Learned estimates of DFT results for possibly hypothetical materials (not first-principles results).

We ran ML-r2SCAN on MgN3Sn2 [No. 65] and found that its max. plasma freq. is 4.9 eV.